Estimated by a model fitted to DFT

HfO2 (space group Pca21), Li on Hf's site next to Sn on Hf's site by surrogate DFT-HSE06 (remark: shallow levels aren't counted) => E_CBM - E(-3/-1) 4.34 eV
SiC (space group P63mc), Hf migration by the interstitial mechanism, 4H, charge +2 by estimated DFT-r2SCAN => migration barrier 2.42 eV